Estimated by a model fitted to DFT

ML-predicted r2SCAN+rVV10 gives F-43m GaAs(110) on Pnma NdScO3(100) a W_sep of 1.35 J m⁻².

ML-predicted r2SCAN+rVV10 gives tetragonal FeNi(001) on CsCl-type TbZn(110) a W_sep of 3.18 J m⁻².

ML-predicted r2SCAN+rVV10 predicts that Pm-3m NbRh3(100) on Pnma MoO3(100) (remark: this method failed a lab check: work of separation) has a W_sep of 2.17 J m⁻².

ML-predicted r2SCAN+rVV10 predicts that rhombohedral KHoS2(0001) on rhombohedral La2GeI2(0001) has a W_sep of 0.22 J m⁻².

ML-predicted r2SCAN+rVV10 predicts that Fm-3m Fe3Si(110) on P21/c MoO2(010) has a W_sep of 2.27 J m⁻².

ML-predicted r2SCAN+rVV10 gives Fd-3m LuRh2(111) on Pn-3m SiC2N4(111) (remark: this method failed a lab check: work of separation) a W_sep of 1.96 J m⁻².

ML-predicted r2SCAN+rVV10 gives CrB-type NiB(110) on hexagonal Pm(0001) a W_sep of 3.35 J m⁻².

ML-predicted r2SCAN+rVV10 gives rhombohedral CuGaO2(01-12) on cubic CaSe(100) a W_sep of 0.58 J m⁻².

ML-predicted r2SCAN+rVV10 gives orthorhombic Ag3Sn(001) on orthorhombic InBr(010) (remark: this method failed a lab check: work of separation) a W_sep of 0.51 J m⁻².

ML-predicted r2SCAN+rVV10 predicts that hexagonal NdGa2(10-12) on bcc Ta(110) has a W_sep of 3.15 J m⁻².

ML-predicted r2SCAN+rVV10 gives Fd-3m YNi2(110) on Fm-3m Au(111) a W_sep of 3.27 J m⁻².

ML-predicted r2SCAN+rVV10 gives the Rh(001)–LiGaO2(100) interface (remark: this method failed a lab check: a work of adhesion's change between two substrates) a W_sep of 2.36 J m⁻².

ML-predicted r2SCAN+rVV10 predicts that orthorhombic MoO3(100) on orthorhombic Ag2BaSnS4(100) has a W_sep of 0.32 J m⁻².

ML-predicted r2SCAN+rVV10 gives Pmmm KAuO2(010) on R-3m CuRhO2(01-12) a W_sep of 0.44 J m⁻².

ML-predicted r2SCAN+rVV10 gives orthorhombic LaAsTe(101) on orthorhombic BiF3(010) a W_sep of 0.85 J m⁻².

ML-predicted r2SCAN+rVV10 predicts that Fm-3m ThGe(100) on P-3m1 Ni2In3(10-10) has a W_sep of 2.31 J m⁻².

ML-predicted r2SCAN+rVV10 gives trigonal CaI2(0001) on orthorhombic BeSiN2(010) a W_sep of 0.26 J m⁻².

ML-predicted r2SCAN+rVV10 predicts that the RuAl(110)–Y2Si2O7(111) interface (remark: this method failed a lab check: a work of adhesion's change between two substrates) has a W_sep of 1.02 J m⁻².

ML-predicted r2SCAN+rVV10 gives monoclinic MoO2(100) on cubic LaH2(110) a W_sep of 1.77 J m⁻².

ML-predicted r2SCAN+rVV10 gives fcc Co(100) on δ-NbN(100) a W_sep of 2.62 J m⁻².

ML-predicted r2SCAN+rVV10 gives hexagonal VB2(10-12) on cubic LaMg2(111) a W_sep of 3.17 J m⁻².

ML-predicted r2SCAN+rVV10 predicts that CsCl-type PrHg(110) on wolframite InNbO4(110) (remark: this method failed a lab check: work of separation) has a W_sep of 2.36 J m⁻².

ML-predicted r2SCAN+rVV10 predicts that orthorhombic Mo2C(101) on β-W(111) has a W_sep of 6.05 J m⁻².

ML-predicted r2SCAN+rVV10 predicts that monoclinic Pt3Si(10-1) on cubic KMgF3(110) (remark: this method failed a lab check: work of separation) has a W_sep of 0.73 J m⁻².

ML-predicted r2SCAN+rVV10 gives rhombohedral Sb2Te2Se(0001) on cubic SrCl2(111) a W_sep of 0.18 J m⁻².

ML-predicted r2SCAN+rVV10 gives fcc Cu(100) on B2 HoMg(100) a W_sep of 2.78 J m⁻².

ML-predicted r2SCAN+rVV10 gives hexagonal VP(10-10) on trigonal Ta2C(0001) a W_sep of 4.03 J m⁻².

ML-predicted r2SCAN+rVV10 predicts that cubic Nb3Ge(100) on anti-Ruddlesden-Popper Ca4P2O(001) (remark: this method failed a lab check: work of separation) has a W_sep of 1.75 J m⁻².

ML-predicted r2SCAN+rVV10 gives A15 Nb3Au(100) on rhombohedral Sr2NBr(10-14) (remark: this method failed a lab check: work of separation) a W_sep of 1.57 J m⁻².

ML-predicted r2SCAN+rVV10 gives tetragonal Ta2B(001) on hexagonal MnAs(10-10) a W_sep of 3.22 J m⁻².

ML-predicted r2SCAN+rVV10 gives the CuPd(110)–Al-terminated Ti2AlN(0001) interface (remark: this method has passed no lab check, and failed one on pairs that react) a W_sep of 4.01 J m⁻².

ML-predicted r2SCAN+rVV10 predicts that Cmcm YGe3(010) on Pnma Ni2Si(001) has a W_sep of 3.48 J m⁻².